ML-r2SCAN+rVV10 predicts that double-layer PdO2 (remark: this method failed a lab check) has a work of separation of 0.384 J m-2. ML-r2SCAN+rVV10 predicts that double-layer Mg3Si4O10(OH)2 (remark: this method failed a lab check) has a work of separation of 0.247 J m-2. ML-r2SCAN+rVV10 predicts that bilayer SnBi2S4 (remark: this method failed a lab check) has a work of separation of 0.280 J m-2. ML-r2SCAN+rVV10 predicts that bilayer InSiTe3 (remark: this method failed a lab check) has a work of separation of 0.260 J m-2. ML-r2SCAN+rVV10 gives bilayer BiS2 (remark: this method failed a lab check) a work of separation of 0.374 J m-2. ML-r2SCAN+rVV10 predicts that bilayer WI4O12 (remark: this method failed a lab check) has a work of separation of 0.702 J m-2. ML-r2SCAN+rVV10 predicts that double-layer BiBr3 (remark: this method failed a lab check) has a work of separation of 0.179 J m-2. ML-r2SCAN+rVV10 predicts that bilayer Ti5As2Se4 (remark: this method failed a lab check) has a work of separation of 0.388 J m-2.